Surrogate-model predictions

| Compound | Method | Remark | Ideal work of separation [J/m²] |
|---|---|---|---|
| titanium nitride (100) with a niobium(110) overlayer | ML-r²SCAN+rVV10 | - | 2.7 |
| Ca3GeO(110) with a BaAu2P4(011) overlayer | ML-r²SCAN+rVV10 | - | 1.9 |
| Fddd TiSi2(010) on Pm-3m YZn(110) | ML-r²SCAN+rVV10 | - | 2.6 |
| ruthenium monosilicide (100) with a HfRu(100) overlayer | ML-r²SCAN+rVV10 | this method failed a lab check: work of separation | 5.2 |
| Fm-3m Rh2P(100) on Pm-3m ScPt3(110) | ML-r²SCAN+rVV10 | - | 4.1 |
| magnesium cyanamide (01-12) with a sodium bifluoride (01-12) overlayer | ML-r²SCAN+rVV10 | - | 0.9 |
| gold(I) iodide (001) with a lithium orthoniobate (100) overlayer | ML-r²SCAN+rVV10 | - | 0.3 |
| Sr2In2O5(100) with a cubic copper(I) iodide (100) overlayer | ML-r²SCAN+rVV10 | - | 1.7 |
| lutetium pyrosilicate (110) with a hafnium nitride (100) overlayer | ML-r²SCAN+rVV10 | this method failed a lab check: work of separation | 1.8 |
| P63/mmc Re(0001) on P63/mcm Hf5Si3(0001) | ML-r²SCAN+rVV10 | - | 4.3 |
| NiSi3P4(100) with a bismuth orthosilicate (100) overlayer | ML-r²SCAN+rVV10 | - | 1.4 |
| LaRh(010) with a molybdenum mononitride (10-10) overlayer | ML-r²SCAN+rVV10 | - | 2.5 |
| tantalum triselenide (10-1) with a bismuth(01-12) overlayer | ML-r²SCAN+rVV10 | - | 0.3 |
| P63/mmc Co(0001) on P6422 TaSi2(10-10) | ML-r²SCAN+rVV10 | - | 4.1 |
| silver(100) with a nickel disilicide (111) overlayer | ML-r²SCAN+rVV10 | - | 2 |
| barium ditelluride (101) with a chromium tetraboride (100) overlayer | ML-r²SCAN+rVV10 | this method failed a lab check: work of separation | 2.3 |
| ditantalum silicide (101) with a diniobium carbide (100) overlayer | ML-r²SCAN+rVV10 | - | 4.1 |
| palladium diarsenide (100) with a cubic niobium nitride (100) overlayer | ML-r²SCAN+rVV10 | - | 2 |
| Pm-3m FeCo(110) on R-3m LiCoO2(0001) | ML-r²SCAN+rVV10 | this method failed a lab check: work of separation | 1 |
| scandium diboride (10-11) with a tetragonal molybdenum dioxide (001) overlayer | ML-r²SCAN+rVV10 | - | 2.6 |
| Pnma Pt2Ge3(100) on P42/nmc HfO2(001) | ML-r²SCAN+rVV10 | this method failed a lab check: work of separation | 0.9 |
| YPd3(111) with an osmium(0001) overlayer | ML-r²SCAN+rVV10 | - | 3.9 |
| tribarium silicate (112) with a LaSb5O12(10-14) overlayer | ML-r²SCAN+rVV10 | - | 0.9 |
| indium(I) iodide (010) with a hafnium(0001) overlayer | ML-r²SCAN+rVV10 | this method failed a lab check: work of separation | 1.6 |